Estimates, from a fitted model

Each compound, then its ML-estimated lattice parameter a [ångströms]
V2.6Mo0.4Si (#223): 5.721
MnGa7Pt2 (I4/mmm): 7.50
GaCrF6 (#225): 6.70
CsYbCl0.06Br2.94 (#221): 5.965
Bi4Co (R-3m): 6.87
Cd2Si (#225): 6.54
CoAl4Ho2Si2 (#139): 4.267
Er4Sr3O9 (#146): 6.49
CoCe2Si2Sb (#194): 4.912
Y3BIr (#221): 7.11
NiO4Rh2 (#141): 7.86
Sr3KIr2O9 (P63/mmc): 6.34
Cu4ZnTm (#216): 6.92
Cu3SbN (P4/mmm): 4.264
Ru4PrSi6 (#121): 6.78
Mn6YSi5N (#191): 5.429
FeGd6Sb2 (#189): 8.17
LuTa4Al8 (I4/mmm): 6.004
LaCoNd3Se7 (#173): 10.35
K11HMn4O16 (#121): 7.42
GaLuB2Se6 (#148): 8.67
IrDy3Al (#221): 8.27
Li2Pt3Si (P4332): 7.27
Ga41Ti8 (#148): 8.02
In2Os3Sb (#227): 7.08
SrSiAg3 (#129): 6.142
CsB3Se2NH2 (#113): 9.22
Cd3P2Mn3O12 (#230): 9.64
NaMgCl2.91Br0.09 (R-3): 7.70
PtPdNiCuAg (#225): 3.593
Mo0.89Co0.11S2 (P63/mmc): 3.302
ordered Ba0.75Ca0.25S (#225): 6.51